Properties predicted by machine learning for materials that may not exist

1. crystalline MoAlC2 on amorphous Al2O3: ML-r2SCAN (remark: a learned potential made the glass; this method failed a lab check) effective work function 3.76 eV
2. copper beryllium aluminum arsenide (CuBe₂AlAs₃) (#160): ML-HSE06 predicted VBM–CBM gap 0.00 eV
3. Bi₄Y₂LaLi₃Sr₆Se₁₈ (#25): ML-r2SCAN bulk modulus 45.2 GPa
4. La6ScMg5 (Cmmm): ML-r2SCAN predicted VBM–CBM gap 0.00 eV
5. MoPb on amorphous ZrO2 with 4.5 O/nm² between them: ML-r2SCAN (remark: a learned potential made the glass) unrelaxed work of separation 1.91 J/m^2
6. calcium oxide (CaO) (#15), (0 0 1) slab: ML-r2SCAN+U+rVV10 surface energy γ 1.04 J/m^2
7. Al6(BO3)5F3 (P-1): ML-r2SCAN E_form -3.09 eV per atom
8. Al₀.₅₂Ba₀.₄₈Ox glass: ML-r2SCAN (remark: a learned potential made the glass) low-frequency dielectric constant 12.2
9. Mn-Fe-Co-Pd compound MnFe₄CoPd₂ (#63): ML-r2SCAN shear modulus of elasticity 62 GPa
10. calcium tin nitride (Ca₃SnN₃) (#148), at 300 K: ML-r2SCAN lattice thermal conductivity κ_pure of isotopically pure material 4.4 W/m-K
11. NpRbK₄N₂O₁₂ (#229): ML-r2SCAN (remark: without LO-TO splitting) top zone-centre optical mode 1223 1/cm
12. strontium copper zirconium selenide (Sr₂Cu₂ZrSe₅) (#12), at 300 K: ML-r2SCAN lattice thermal conductivity κ_pure of isotopically pure material 1.27 W/m-K
13. lithium silver cadmium chloride (LiAg₂CdCl₆) (#146): ML-PBEsol electron-phonon resistivity at 300 K 109 micro-ohm cm
14. ZnBaSiS₄ (#40), Fe on the Ba site: ML-r2SCAN+rVV10 with HSE06 band edges (remark: further charges may be stable) acceptor level (0/-) above E_v 2.83 eV
15. ScFe₇Ge₈Rh₈ (#3): ML-r2SCAN bulk modulus 171 GPa
16. Sr4ScNi7P5 (C2/m): ML-r2SCAN E_form -0.88 eV per atom
17. samarium titanium sulfide (Sm₂TiS₅) (#55): ML-r2SCAN optical dielectric constant 11.1
18. AgB₂PO₆ (#15): ML-HSE06 predicted VBM–CBM gap 4.83 eV
19. Mo₀.₉₂C₀.₀₈ glass (2.475 g/cm3): ML-r2SCAN+rVV10 (remark: a learned potential made the glass) energy of formation ΔE_f 0.44 eV per atom
20. Tl(0001)/ML GaS junction: ML-r2SCAN+rVV10 with HSE06 band edges (remark: this method failed a lab check) Schottky barrier height for electrons 0.32 eV
21. CaErB4SO8 (P21/c): ML-r2SCAN+U E_form -2.89 eV per atom
22. AlCuBaSi₂S₇ (#144): ML-DD-r2SCANH with spin-orbit coupling predicted VBM–CBM gap 3.52 eV
23. PbTiO3/BaTiO3 on GdScO3(001): an ML model of a dielectric-dependent hybrid with spin–orbit coupling (remark: this method failed a lab check) valence band step from the second layer to the first layer 0.87 eV
24. silver yttrium tungsten oxide (AgYW₂O₈) (#13), H interstitial: ML-HSE06 (remark: further charges may be stable) donor level (+/0) above E_v 2.75 eV
25. GaSb/In₀.₁₈₇₅Al₀.₇₅Ga₀.₀₆₂₅As₀.₈₁₂₅Sb₀.₁₈₇₅ heterostructure (substrate: GaSb(001)): ML-HSE06 with spin–orbit coupling (remark: this method failed a lab check) conduction band step from the first layer to the second layer 0.00 eV
26. KSi₆F₅ (#63), Cr on the Si site: an ML model of the study of a defect (r2SCAN+rVV10, against HSE06's band edges) (remark: further charges may be stable) defect formation energy for a midgap Fermi level, minimized over the allowed atomic chemical potentials 2.36 eV
27. Al₄CdAs₄Se (#160), at 300 K: ML-r2SCAN lattice thermal conductivity κ_pure of isotopically pure material 15.8 W/m-K
28. amorphous Sn₀.₇Si₀.₃O₂ in contact with 4H-SiC: ML-r2SCAN with hybrid band edges (remark: a learned potential made the glass; this method failed a lab check) conduction band step from the semiconductor to the insulator -1.26 eV
29. CuSi2P3 (Cc), C on P's site: ML-HSE06 (remark: further charges may be stable) acceptor level (0/-) above E_v 0.05 eV
30. cubic RuAl(100)/hexagonal BaAgP(0001) interface: ML-r2SCAN+rVV10 (remark: this method failed a lab check) interfacial work of separation 2.15 J/m^2
31. C2H4NaO6P (P2/c), H migration by the vacancy mechanism, charge: 1, path: the easiest: ML-HSE06 on a learned potential's paths E_m 0.70 eV
32. BaTi0.5Ge0.5O3/PbHf0.25Ti0.75O3 on PbZr0.5Ti0.5O3(001): an ML model of a dielectric-dependent hybrid with spin–orbit coupling (remark: this method failed a lab check) conduction band step from the first layer to the second layer -0.78 eV